{"formula": "hexagonal As2SiN", "sg": "P63/mmc, No. 194", "xc": "ML-r²SCAN", "Im ε_inter at ħω = 3 eV": 8.9}
{"formula": "Nb4NGa", "sg": "P4/mcc", "xc": "ML-r²SCAN", "E [GPa]": 251}
{"formula": "orthorhombic Au2Pd3Ga5Sr", "sg": "Pmm2, No. 25", "xc": "ML-r²SCAN", "K [GPa]": 97}
{"formula": "rhombohedral Pd19Li2Si6O32", "sg": "R3m, No. 160", "xc": "ML-r²SCAN", "E [GPa]": 150}